Machine-learning estimates, not calculations

Formula  Theory  Remark  Work of interfacial separation [J m-2]
LiPd (10-10) [P-6m2]/LaOF (001) [P4/nmm] junction  estimated r2SCAN+rVV10  this method failed a lab check: work of separation  1.1
Zr (0001) [P63/mmc]/ScNi2 (111) [Fd-3m] junction  estimated r2SCAN+rVV10  -  4.4
NiSi2 (110) [Fm-3m]/TiGa3 (112) [I4/mmm] junction  estimated r2SCAN+rVV10  -  2.2
Bi2OS2 (001) [P4/nmm]/CaSe (100) [Fm-3m] junction  estimated r2SCAN+rVV10  -  0.4
Y5Si3 (0001) [P63/mcm]/CoPt (100) [P4/mmm] junction  estimated r2SCAN+rVV10  -  3.9
C2/m ZnV2O6(001) on P63/mmc Na3Sb(10-10)  estimated r2SCAN+rVV10  -  0.9